compound	symmetry	system	functional	remark	result
YAgMgF6	P42nm	Ni on Y's site, in the growth that favours it most	ML-r2SCAN with HSE06 band edges	further charges may be stable	defect formation enthalpy with the Fermi energy at midgap -0.17 eV
Mg2CdZnSe4	I-42m	Vac_Zn center, Δμ at the growth limit of lowest defect ΔHf	ML-r2SCAN+rVV10 with HSE06 band edges	further charges may be stable	defect formation enthalpy with the Fermi energy at midgap 1.82 eV
BeIn4P4Se	R3m	Cu_i center, Δμ at the growth limit of lowest defect ΔHf	ML-r2SCAN+rVV10 with HSE06 band edges	further charges may be stable	defect formation enthalpy with the Fermi energy at midgap 1.02 eV
SrLaInO4	Pca2_1	Y_Sr center, Δμ at the growth limit of lowest defect ΔHf	ML-r2SCAN with HSE06 band edges	further charges may be stable	defect formation enthalpy with the Fermi energy at midgap 0.08 eV
CsK2Pr(AsO4)2	P-3m1	Vac_K center, Δμ at the growth limit of lowest defect ΔHf	ML-r2SCAN with HSE06 band edges	further charges may be stable	defect formation enthalpy with the Fermi energy at midgap -0.01 eV
thorium nitride chloride (ThNCl)	P4/nmm	O_Cl center	an ML model of the study of a defect (r2SCAN, against HSE06's band edges)	further charges may be stable	formation energy of the defect with the Fermi level at mid-gap, under growth conditions that favour it 1.73 eV
InLiTe3	R-3	Nb on Te's site, in the growth that favours it most	ML-r2SCAN+rVV10 with HSE06 band edges	further charges may be stable	defect formation enthalpy with the Fermi energy at midgap 3.53 eV
Ag2AuAsS4	I-4	Mg on Ag's site, in the growth that favours it most	ML-r2SCAN with HSE06 band edges	further charges may be stable	defect formation enthalpy with the Fermi energy at midgap 0.51 eV
β-NaFeO2-type lithium indium diselenide	-	Se_In center, Δμ at the growth limit of lowest defect ΔHf	ML-r2SCAN+rVV10 with HSE06 band edges	further charges may be stable	defect formation enthalpy with the Fermi energy at midgap 1.66 eV
CdGa4P4S	R3m	Vac_Cd center, Δμ at the growth limit of lowest defect ΔHf	ML-r2SCAN with HSE06 band edges	further charges may be stable	defect formation enthalpy with the Fermi energy at midgap 0.70 eV
MgGa2Se2S2	R-3m	Mg_Ga center, Δμ at the growth limit of lowest defect ΔHf	ML-r2SCAN+rVV10 with HSE06 band edges	further charges may be stable	defect formation enthalpy with the Fermi energy at midgap 0.52 eV
Sc3InSe6	P3m1	Li_i center	an ML model of the study of a defect (r2SCAN+rVV10, against HSE06's band edges)	further charges may be stable	formation energy of the defect with the Fermi level at mid-gap, under growth conditions that favour it -0.25 eV
CaMg2N2	P-3m1	Ca on Mg's site, in the growth that favours it most	ML-r2SCAN with HSE06 band edges	further charges may be stable	defect formation enthalpy with the Fermi energy at midgap 0.90 eV
Ta2Pd3S8	Pbam	S_i center, Δμ at the growth limit of lowest defect ΔHf	ML-r2SCAN with HSE06 band edges	further charges may be stable	defect formation enthalpy with the Fermi energy at midgap 1.16 eV
Y12TiO20	I23	H_i center, Δμ at the growth limit of lowest defect ΔHf	ML-r2SCAN with HSE06 band edges	further charges may be stable	defect formation enthalpy with the Fermi energy at midgap 0.57 eV
MgScCrS4	Imma	Vac_Sc center, Δμ at the growth limit of lowest defect ΔHf	ML-r2SCAN+rVV10 with HSE06 band edges	further charges may be stable	defect formation enthalpy with the Fermi energy at midgap 2.88 eV
ordered In0.875Al0.125Sb	F-43m	Fe_Al center	an ML model of the study of a defect (r2SCAN+rVV10, against HSE06's band edges)	further charges may be stable	formation energy of the defect with the Fermi level at mid-gap, under growth conditions that favour it 1.28 eV
Mg2ZnAs2	R3c	H_i center	an ML model of the study of a defect (r2SCAN+rVV10, against HSE06's band edges)	further charges may be stable	formation energy of the defect with the Fermi level at mid-gap, under growth conditions that favour it 1.60 eV
ordered GeSe0.75S0.25	P-1	Ge-site vanadium, Δμ at the growth limit of lowest defect ΔHf	ML-r2SCAN+rVV10 with HSE06 band edges	further charges may be stable	defect formation enthalpy with the Fermi energy at midgap 1.44 eV
AgMg2InTe4	P-42m	H_i center	an ML model of the study of a defect (r2SCAN+rVV10, against HSE06's band edges)	further charges may be stable	formation energy of the defect with the Fermi level at mid-gap, under growth conditions that favour it 1.80 eV
Cu3Al4AsS6	R3	Cu_Al center, Δμ at the growth limit of lowest defect ΔHf	ML-r2SCAN with HSE06 band edges	further charges may be stable	defect formation enthalpy with the Fermi energy at midgap 0.29 eV
Ag6GeO4(SO4)	I4_1/amd	Cl_O center	an ML model of the study of a defect (r2SCAN, against HSE06's band edges)	further charges may be stable	formation energy of the defect with the Fermi level at mid-gap, under growth conditions that favour it 2.18 eV
lead bromide (PbBr2)	P-3m1	Te_i center	an ML model of the study of a defect (r2SCAN+rVV10, against HSE06's band edges)	further charges may be stable	formation energy of the defect with the Fermi level at mid-gap, under growth conditions that favour it 1.69 eV
GaP	F-43m	Ga vacancy, in the growth that favours it most	ML-r2SCAN with HSE06 band edges	further charges may be stable	defect formation enthalpy with the Fermi energy at midgap 2.86 eV